O5P2Ru [Pnma, #62], P vacancy diffusion, ion charge: 2, path: the easiest; ML-r2SCAN on a learned potential's paths; activation barrier for hopping: 1.86 eV
Ni15Pd5V16 [I4/mmm, #139], Pd vacancy diffusion, path: the easiest; ML-r2SCAN on a learned potential's paths; activation barrier for hopping: 1.29 eV
La2N13SnSr7Ta3 [Fmmm, #69], Sn vacancy diffusion, ion charge: 3, path: the easiest; ML-r2SCAN on a learned potential's paths; activation barrier for hopping: 2.82 eV
ThReB4 [Cmmm], B migration by the vacancy mechanism, path: the easiest; ML-r2SCAN on a learned potential's paths; activation barrier for hopping: 2.10 eV
VY [Cmcm, #63], interstitial vanadium diffusion, path: the easiest; ML-r2SCAN on a learned potential's paths; activation barrier for hopping: 0.54 eV
iron(II) titanate [R-3, #148], O vacancy diffusion, ion charge: -2, path: the easiest; ML-HSE06 on a learned potential's paths; activation barrier for hopping: 0.84 eV
SrZrO3 [P63/mmc], Zr migration by the vacancy mechanism, charge: 3, path: the easiest; ML-HSE06 on a learned potential's paths; activation barrier for hopping: 2.73 eV
Mg2Nd [P6/mmm, #191], Mg(i) diffusion, path: the easiest; ML-r2SCAN on a learned potential's paths; activation barrier for hopping: 0.21 eV